# Estimates from a network trained on simulations for materials that may not exist (not calculations)

## Ca₂Sm₃AlCoS₁₃ (P6₃)
ML-HSE06 results
heat of formation: -1.5 eV atom⁻¹